ML-DFT (r2SCAN) gives amorphous Co-Ca-Fe-Bi alloy (22 at.% Ca, 17 at.% Fe and 9 at.% Bi, balance Co) (remark: a learned potential made the glass) an E_form of 0.09 eV atom⁻¹.
ML-DFT (r2SCAN) predicts that the (112) Al2Ir3Mn2 surface in I4/mmm has a work function of 4.56 eV.